Estimates, from a fitted model

For each compound: ML-estimated formation enthalpy [eV/atom]; ML-estimated bulk modulus [GPa]; ML-estimated Young's modulus [GPa]
Br6 Lu1 Ru1 is -1.2 12.1 20.7
Ta2Se4S13 is -0.42 16.1 27.2
B1 O2 is -2.0 15.8 35.1
Al1 Fe2 Ge2 is -0.20 130 181
Bi4 Br1 Gd1 O7 is -1.8 68 83
Nb1 O16 P1 Si3 Sr9 is -3.2 84 113
Lu2 O9 W2 is -2.9 143 151
H3 Rb1 Sn1 is -0.10 10.1 17.2
B1 F1 Se1 is -1.4 11.2 16.2
Ga1 H6 Na3 is -0.18 19.1 31.7
Li1 Re1 S4 is -0.63 26.6 36.8
Ge5 Pd3 is -0.37 123 112
Al2 F2 O4 Zr1 is -3.7 162 257
Ga1 Ge1 is -0.01 59 85
Ag3 O14 P5 is -2.0 51 49.8
Er2 Se7 Sn2 is -1.1 46.6 58